Properties predicted by machine learning for materials that may not exist (not first-principles results):

Q: What does ML-r2SCAN meta-GGA give for Ba3Ag3Ca2 in P-4m2?
A: The DOS at the Fermi level is 0.78 per eV per atom.